Neural-network predictions for known or invented materials (not simulated directly).

Calculations on an InAsP (31.25% P)/AlSb heterostructure, strained to AlSb (001) with ML-HSE06+SOC (remark: this method failed a lab check) yield a valence band offset (first layer relative to the second layer) of -0.2 eV.
With ML-HSE06+SOC, we obtain for an InGaN (18.75% In)/In0.25Al0.5Ga0.25N heterostructure, strained to In0.125Ga0.875N (0001) (remark: this method failed a lab check) a valence band offset (first layer relative to the second layer) of 0.2 eV.
Calculations on a Si/SiGe (84.375% Ge) heterostructure, strained to Si0.5Ge0.5 (001) with ML-HSE06+SOC (remark: this method failed a lab check) yield a valence band offset (first layer relative to the second layer) of -0.6 eV.
Calculations on Cd0.5Mg0.5S0.6875Te0.3125/In0.9375Al0.0625As on Zn0.625Cd0.375Se(001) with ML-HSE06+SOC (remark: this method failed a lab check) yield a valence band offset (first layer relative to the second layer) of -0.8 eV.
With ML-HSE06+SOC, we obtain for ZnTe/Cd0.875Mg0.125Te on CdTe(001) (remark: this method failed a lab check) a valence band offset (first layer relative to the second layer) of 0.3 eV.
With ML-HSE06+SOC, we obtain for an In0.1875Ga0.8125As0.6875Sb0.3125/In0.4375Ga0.5625As0.75Sb0.25 heterostructure, strained to InP (001) (remark: this method failed a lab check) a valence band offset (first layer relative to the second layer) of 0.0 eV.
Calculations on an In0.6875Al0.0625Ga0.25As/In0.125Al0.5625Ga0.3125As0.375Sb0.625 heterostructure, strained to GaSb (110) with ML-HSE06+SOC (remark: this method failed a lab check) yield a valence band offset (first layer relative to the second layer) of -0.2 eV.
With ML-HSE06+SOC, we obtain for a GaPSb (62.5% Sb)/ZnSSe (62.5% Se) heterostructure, strained to GaAs (001) (remark: this method failed a lab check) a valence band offset (first layer relative to the second layer) of 1.7 eV.
With ML-HSE06+SOC, we obtain for a Si/SiGe (18.75% Ge) heterostructure, strained to ZnS0.4Te0.6 (110) (remark: this method failed a lab check) a valence band offset (first layer relative to the second layer) of -0.1 eV.
Calculations on a GaAsP (62.5% P)/GaAsP (93.75% P) heterostructure, strained to AlAs0.0625P0.9375 (001) with ML-HSE06+SOC (remark: this method failed a lab check) yield a valence band offset (first layer relative to the second layer) of 0.2 eV.
Calculations on an AlGaN (50% Al)/In0.1875Al0.375Ga0.4375N heterostructure, strained to Mg0.1875Zn0.8125O (10−10) with ML-HSE06+SOC (remark: this method failed a lab check) yield a valence band offset (first layer relative to the second layer) of -0.2 eV.
With ML-HSE06+SOC, we obtain for a SiGe (25% Ge)/SiGe (50% Ge) heterostructure, strained to Si (001) (remark: this method failed a lab check) a valence band offset (first layer relative to the second layer) of -0.3 eV.
Calculations on GaP/AlAs0.1875Sb0.8125 on InAs(001) with ML-HSE06+SOC (remark: this method failed a lab check) yield a valence band offset (first layer relative to the second layer) of 0.1 eV.
Calculations on Al0.9375Ga0.0625Sb/In0.0625Ga0.9375Sb on Zn0.625Cd0.375Se(001) with ML-HSE06+SOC (remark: this method failed a lab check) yield a valence band offset (first layer relative to the second layer) of -0.4 eV.
Calculations on a ZnSSe (56.25% Se)/InAsP (25% P) heterostructure, strained to GaP0.625Sb0.375 (001) with ML-HSE06+SOC (remark: this method failed a lab check) yield a valence band offset (first layer relative to the second layer) of -1.1 eV.
With ML-HSE06+SOC, we obtain for an InAs/InAlSb (18.75% In) heterostructure, strained to InP (001) (remark: this method failed a lab check) a valence band offset (first layer relative to the second layer) of -0.5 eV.
With ML-HSE06+SOC, we obtain for Al0.75Ga0.25As0.6875Sb0.3125/Al0.875Ga0.125Sb on In0.4375Ga0.5625As(001) (remark: this method failed a lab check) a valence band offset (first layer relative to the second layer) of -0.6 eV.
Calculations on a CdSeTe (62.5% Te)/Hg0.375Mg0.625S0.4375Te0.5625 heterostructure, strained to Hg0.3125Mg0.6875Te (001) with ML-HSE06+SOC (remark: this method failed a lab check) yield a valence band offset (first layer relative to the second layer) of 0.2 eV.
With ML-HSE06+SOC, we obtain for an Al0.8125Ga0.1875P0.75Sb0.25/Zn0.5Mg0.5S0.5Se0.5 heterostructure, strained to InP (001) (remark: this method failed a lab check) a valence band offset (first layer relative to the second layer) of 1.4 eV.
Calculations on an InAlAs (81.25% In)/InAlAs (62.5% In) heterostructure, strained to InAs (001) with ML-HSE06+SOC (remark: this method failed a lab check) yield a valence band offset (first layer relative to the second layer) of 0.0 eV.
With ML-HSE06+SOC, we obtain for an In0.1875Al0.25Ga0.5625As/SiGe (87.5% Ge) heterostructure, strained to InP (001) (remark: this method failed a lab check) a valence band offset (first layer relative to the second layer) of -0.6 eV.
Calculations on an AlN/In0.0625Al0.375Ga0.5625N heterostructure, strained to GaN (0001) with ML-HSE06+SOC (remark: this method failed a lab check) yield a valence band offset (first layer relative to the second layer) of -0.3 eV.
Calculations on an InAlP (75% In)/InAsP (87.5% P) heterostructure, strained to GaSb (001) with ML-HSE06+SOC (remark: this method failed a lab check) yield a valence band offset (first layer relative to the second layer) of -0.1 eV.
Calculations on Cd0.6875Mg0.3125Se/InAs0.9375P0.0625 on GaSb(001) with ML-HSE06+SOC (remark: this method failed a lab check) yield a valence band offset (first layer relative to the second layer) of -1.0 eV.
With ML-HSE06+SOC, we obtain for a GaAsSb (68.75% Sb)/InAlP (31.25% In) heterostructure, strained to InSb (001) (remark: this method failed a lab check) a valence band offset (first layer relative to the second layer) of 0.7 eV.
Calculations on a GaAs/CdMgS (6.25% Cd) heterostructure, strained to GaAs (110) with ML-HSE06+SOC (remark: this method failed a lab check) yield a valence band offset (first layer relative to the second layer) of 2.5 eV.
Calculations on In0.9375Ga0.0625As/In0.875Al0.125P on In0.3125Al0.6875As(001) with ML-HSE06+SOC (remark: this method failed a lab check) yield a valence band offset (first layer relative to the second layer) of 0.7 eV.
Calculations on GaAs0.75P0.1875Sb0.0625/Sn on Ge(001) with ML-HSE06+SOC (remark: this method failed a lab check) yield a valence band offset (first layer relative to the second layer) of -0.6 eV.
Calculations on an In0.6875Al0.125Ga0.1875As0.875Sb0.125/MgSeTe (6.25% Te) heterostructure, strained to InP (001) with ML-HSE06+SOC (remark: this method failed a lab check) yield a valence band offset (first layer relative to the second layer) of 1.7 eV.
With ML-HSE06+SOC, we obtain for an Al0.75Ga0.25As0.5625Sb0.4375/In0.8125Ga0.1875As0.0625P0.9375 heterostructure, strained to InP (001) (remark: this method failed a lab check) a valence band offset (first layer relative to the second layer) of 0.4 eV.
With ML-HSE06+SOC, we obtain for a CdS/AlPSb (87.5% Sb) heterostructure, strained to InAs (001) (remark: this method failed a lab check) a valence band offset (first layer relative to the second layer) of -1.5 eV.
Calculations on an InGaP (50% In)/Zn0.8125Mg0.1875S0.125Se0.875 heterostructure, strained to InP (001) with ML-HSE06+SOC (remark: this method failed a lab check) yield a valence band offset (first layer relative to the second layer) of 0.6 eV.